Surrogate-model predictions

[ML-predicted HSE06] HfO2 (Pca21), Mg on the Hf site next to an extra, interstitial Li atom: binding energy (positive if they attract) (Mg_Hf(+1) + Li_i(+1) → Mg_Hf–Li_i(+2)) = 0.46 eV